{"formula": "hexagonal Er2CTe", "sg": "P63/mmc", "xc": "ML-r2SCAN+rVV10", "ΔH_f [eV per atom]": -1.13}